These calculated values have been blurred a little, so none is exact

approximate HSE06 predicts that a complex of substitutional As on the C sublattice and Si substituting for C in diamond (C) has an equilibrium binding energy at the conduction band's bottom of -0.77 eV. approximate HSE06 predicts that Ti on Si's site next to a vacancy of N in β-Si3N4 has an energy released by the reaction Ti_Si(0) + v_N(-1) → Ti_Si–v_N(-1) of 1.86 eV.